Surrogate-model predictions for known or invented materials (not first-principles results)

amorphous Ge53Te47 by ML-r2SCAN with HSE06's shift (remark: a learned potential made the glass; this method failed a lab check) => estimated optical band gap Eg from the Tauc plot 0.3 eV
a-Te69Ge14S10Sb7 by ML-r2SCAN with HSE06's shift (remark: a learned potential made the glass; this method failed a lab check) => estimated optical band gap Eg from the Tauc plot 0.6 eV
amorphous Y24Si18Te58 by ML-r2SCAN with HSE06's shift (remark: a learned potential made the glass; this method failed a lab check) => estimated optical band gap Eg from the Tauc plot 1.5 eV
a-WO3-Ta2O5-Al2O3 (molar ratio 90.7:6.6:2.7) by ML-r2SCAN with HSE06's shift (remark: a learned potential made the glass; this method failed a lab check) => estimated optical band gap Eg from the Tauc plot 4.0 eV
amorphous Si51Sc37Zn6Al6 oxide by ML-r2SCAN with HSE06's shift (remark: a learned potential made the glass; this method failed a lab check) => estimated optical band gap Eg from the Tauc plot 6.0 eV
a-Se83Ga11Ge6 by ML-r2SCAN with HSE06's shift (remark: a learned potential made the glass; this method failed a lab check) => estimated optical band gap Eg from the Tauc plot 1.4 eV
a-TiO2–Bi2O3–MgO (56.5 mol% TiO2, 17.6 mol% Bi2O3, 25.9 mol% MgO) by ML-r2SCAN with HSE06's shift (remark: a learned potential made the glass; this method failed a lab check) => estimated optical band gap Eg from the Tauc plot 3.8 eV
a-SiO2–B2O3–P2O5–TiO2 (59.4 mol% SiO2, 20 mol% B2O3, 9 mol% P2O5, 11.6 mol% TiO2) by ML-r2SCAN with HSE06's shift (remark: a learned potential made the glass; this method failed a lab check) => estimated optical band gap Eg from the Tauc plot 4.9 eV